Estimates, from a fitted model

For each compound: ML-estimated polycrystalline shear modulus [GPa]; ML-estimated Debye temperature Θ_D [K]; ML-estimated bulk modulus B [GPa]; ML-estimated highest phonon frequency ω_max [cm⁻¹]
YbSb3O9: 75, 453, 150, 874
Zr3Fe10Ge6B6: 99, 508, 180, 589
Rb4Si23: 50, 446, 80, 496
cubic perovskite rubidium strontium fluoride: 21.9, 296, 43, 322
Pr3Pd6Ge7Ru: 42.8, 279, 120, 249
Ga2Fe3Si3: 97, 555, 150, 488
K2FeH2Br5O (Pnma): 6.7, 159, 15, 1384
Mn3AlAsC: 70, 432, 120, 617